Estimates, from a fitted model

Table. ML-estimated Debye temperature θ_D [K].
Si6Be3In2O18: 663
Ni5Nb3: 393
AsOs2: 330
GdMo2Si2C: 401
P7Pd3: 418
Tb4Ge4PW2: 303
EuCu2Si0.42Ge1.58: 280
SrRhO3: 412
VTaPt: 315
LaAg0.38Cu0.02Te2: 202
monoclinic Er4Ge3.92In0.98Si0.08Ru2 (C2/m, #12): 272
Nb0.8Li0.2P0.95: 459
hexagonal Al2Nb (P6/mmm, #191): 527
Sm3B2O6Cl3: 341
NiMg3Si: 455
tetragonal TlFe2Se2 (I4/mmm, #139): 169